Q: What does ML-r²SCAN give for CaMg3Ni8Hg6 (space group I4/mmm, no. 139)?
A: The predicted energy band gap is 0.0 eV.